Estimates for ideal, clean interfaces

Cu (111)/NaCl (001) (rock salt type) stack by estimated r2SCAN+rVV10 (remark: this method failed a lab check: a work of adhesion's change between two substrates) => work of separation W_sep 0.43 J/m²